{"compound": "LiMgN", "space_group": "P2/c", "method": "ML-r2SCAN", "sub-gap reflectivity R": 0.134}
{"compound": "LaF3 (lanthanum fluoride)", "space_group": "Pm-3n", "method": "ML-HSE06", "sub-gap reflectivity R": 0.0503}
{"compound": "As3 Cu1 O9", "space_group": "Cc", "method": "ML-HSE06", "sub-gap reflectivity R": 0.108}
{"compound": "Gd1 La3 O6", "space_group": "C2", "method": "ML-r2SCAN and HSE06", "sub-gap reflectivity R": 0.102}